Estimates for ideal, clean interfaces

Sn(100)/Ti-terminated 211 MAX-structured Ti2AlC(0001); ML-estimated r2SCAN+rVV10 (remark: this method has passed no lab check, and failed one on pairs that react); ideal work of separation 3.4 J/m²
cubic CsPbCl3(100) with a cubic ThTe(110) overlayer; ML-estimated r2SCAN+rVV10 (remark: this method failed a lab check: work of separation); ideal work of separation 0.97 J/m²
Fm-3m KBr(100) on C2/c Y2SiO5(10-1); ML-estimated r2SCAN+rVV10; ideal work of separation 0.75 J/m²
orthorhombic Ca3AsN(100) with a trigonal HfSe2(0001) overlayer; ML-estimated r2SCAN+rVV10; ideal work of separation 0.69 J/m²
cubic LiBr(110) with an orthorhombic AgCuS(010) overlayer; ML-estimated r2SCAN+rVV10; ideal work of separation 0.41 J/m²
cubic BaS(100) with a cubic YPd3(100) overlayer; ML-estimated r2SCAN+rVV10 (remark: this method failed a lab check: work of separation); ideal work of separation 1.21 J/m²
tetragonal RbN3(112) with a rhombohedral Pt2Te3(0001) overlayer; ML-estimated r2SCAN+rVV10 (remark: this method failed a lab check: work of separation); ideal work of separation 0.22 J/m²
Pm-3m TiRu(111) on P42/mnm IrO2(100); ML-estimated r2SCAN+rVV10; ideal work of separation 4.95 J/m²
Fm-3m LuS(100) on C2/c CaAl4O7(110); ML-estimated r2SCAN+rVV10 (remark: this method failed a lab check: work of separation); ideal work of separation 1.66 J/m²
hexagonal BN(0001) with a cubic CdSe(111)A overlayer; ML-estimated r2SCAN+rVV10; ideal work of separation 0.24 J/m²
orthorhombic BaPd(010) with a tetragonal CoGa3(100) overlayer; ML-estimated r2SCAN+rVV10; ideal work of separation 1.91 J/m²
tetragonal Ba2OTe(001) with an orthorhombic MoGe2(001) overlayer; ML-estimated r2SCAN+rVV10 (remark: this method failed a lab check: work of separation); ideal work of separation 0.69 J/m²
cubic AlP(110) with a hexagonal MoN(10-10) overlayer; ML-estimated r2SCAN+rVV10 (remark: this method failed a lab check: work of separation); ideal work of separation 2.54 J/m²
tetragonal Ir3Si(001) with a cubic Cu(110) overlayer; ML-estimated r2SCAN+rVV10; ideal work of separation 4.23 J/m²
orthorhombic GeSe(100) with an orthorhombic TiGe2(111) overlayer; ML-estimated r2SCAN+rVV10 (remark: this method failed a lab check: work of separation); ideal work of separation 0.48 J/m²
tetragonal ThOSe(001) with a monoclinic Co2Al9(001) overlayer; ML-estimated r2SCAN+rVV10 (remark: this method failed a lab check: work of separation); ideal work of separation 0.8 J/m²
I4/mcm W2B(101) on I4/mmm In(101); ML-estimated r2SCAN+rVV10; ideal work of separation 2.84 J/m²
orthorhombic BeO2H2(011) with an orthorhombic BeAl2O4(100) overlayer; ML-estimated r2SCAN+rVV10; ideal work of separation 1.49 J/m²
orthorhombic CaZrO3(100) with a cubic GaP(110) overlayer; ML-estimated r2SCAN+rVV10; ideal work of separation 1.46 J/m²
Be(0001)/MnP-structured PtSi(210); ML-estimated r2SCAN+rVV10 (remark: this method has passed no lab check, and failed one on pairs that react); ideal work of separation 2.15 J/m²
P6/mmm HfB2(11-20) on P63mc AlN(11-20); ML-estimated r2SCAN+rVV10 (remark: this method failed a lab check: work of separation); ideal work of separation 2.48 J/m²
Cmcm ScSi(010) on P6/mmm LaCu2(10-11); ML-estimated r2SCAN+rVV10; ideal work of separation 2.1 J/m²
rhombohedral B6As(10-11) with a trigonal Ag2F(01-11) overlayer; ML-estimated r2SCAN+rVV10 (remark: this method failed a lab check: work of separation); ideal work of separation 2.1 J/m²
rhombohedral CaCN2(01-12) with an orthorhombic V2MoO8(010) overlayer; ML-estimated r2SCAN+rVV10; ideal work of separation 1.14 J/m²